Estimates, from a fitted model

# ML-estimated shear modulus [GPa]; ML-estimated point of fusion [K]; ML-estimated linear thermal expansion coefficient [×10⁻⁶ K⁻¹]
CeZr3F15 30.9, 1111, 10.5
P-1 Ga2(FeGe)3 67, 1062, 16.2
O2AsS 9.7, 461, 25.4
K0.8Rb0.2SmGeSe4 13.2, 1160, 18.7
Fe1.7Mn0.3GeO4 53, 1572, 7.7
Sc6Mn5O19 118, 1929, 9.2
CaHo2 15.4, 1206, 15.7
C2221 Pr0.85Ho2.15NbO7 76, 2269, 9.0
Ta3InC2 125, 2544, 7.4
EuI3 (europium triiodide) 8.4, 841, 25.1
Yb0.96Y0.04 10.2, 1065, 25.0
Ni3TeW2O11 58, 1527, 9.5
Im-3m TeMnV 37.5, 1533, 14.1
NaGaSi2.7Ge0.3O8 36.6, 1417, 8.5
Ca2PAuSe2O10 24.4, 1067, 15.3
FeSb (iron monoantimonide) 57, 1295, 15.3